compound  space group  system  theory  remark  EA [eV]
SiSnO₃(100) surface  No. 99  from the bulk band edges  ML-hybrid DFT (HSE06)  -  2.80
In₂AlPTe₃(010) surface  No. 8  from the bulk band edges  ML-hybrid DFT (HSE06)  -  4.27
CdNiO₂(201) surface  No. 12  from the bulk band edges  ML-r²SCAN+U  -  3.88
CdBe₂Se₃(33-1) surface  No. 9  from the bulk band edges  ML-DFT (r2SCAN)  -  3.16
Al4Sb3P  P-43m  (110) surface, from the bulk band edges  ML-hybrid DFT (HSE06)  -  3.96
Rb₂CuF₆(100) surface  No. 139  from the bulk band edges  ML-hybrid DFT (HSE06)  -  7.18
barium monoaluminate(10-10) surface  No. 173  from the bulk band edges  ML-DFT (r2SCAN)  -  1.25
Sn₂Ta₆O₁₅(TeO₃)₂(40-1) surface  No. 12  from the bulk band edges  ML-DFT (r2SCAN)  -  4.29
CoAu₂F₈(100) surface  No. 14  from the bulk band edges  ML-hybrid DFT (HSE06)  -  6.62
K6Sn5I4Cl18  P21/c  (10-2) surface, from the bulk band edges  ML-hybrid DFT (HSE06)  -  3.98
Ca₂CuFeO₃S(001) surface  No. 129  from the bulk band edges  ML-DFT (r2SCAN)  -  3.65
SrTiTeO₆(0001) surface  No. 149  from the bulk band edges  ML-hybrid DFT (HSE06)  -  1.50
Mg2MnZn2SnF12  P-1  (101) surface, from the bulk band edges  ML-r²SCAN+U  -  2.61
SrCuO₂(O₂)  No. 2  (110)-oriented surface, from the bulk band edges  ML-hybrid DFT (HSE06)  -  3.47
Ba2ZnCrO6  Fm-3m  (100) surface, from the bulk band edges  ML-DFT (r2SCAN)  -  3.56
Rb3K2OsO6  C2/m  (001) surface, from the bulk band edges  ML-DFT (r2SCAN)  -  1.63
CuTi(AsO₄)₂(10-1) surface  No. 11  from the bulk band edges  ML-hybrid DFT (HSE06)  -  5.20
Mg₆Ge₂C(013) surface  No. 71  from the bulk band edges  ML-DFT (r2SCAN)  -  2.86
ordered GeSe₀.₇₅Te₀.₂₅(001) surface  No. 2  from the bulk band edges  ML-r²SCAN+rVV10  -  3.92
BaGdMgRuO6  I-4  (100) surface, from the bulk band edges  ML-hybrid DFT (HSE06)  -  4.16
RaCd₂Ti₂O₇(010) surface  No. 44  from the bulk band edges  ML-DFT (r2SCAN)  -  3.42
Ho₂Lu₆Mg₉GeO₂₃(0001) surface  No. 148  from the bulk band edges  ML-hybrid DFT (HSE06)  4f levels left out  0.08
ZnFe₇Si₄O₁₆(100) surface  No. 14  from the bulk band edges  ML-r²SCAN+U  -  2.54
NiSn(SeO₄)₂(001) surface  No. 12  from the bulk band edges  ML-r²SCAN+U  -  3.85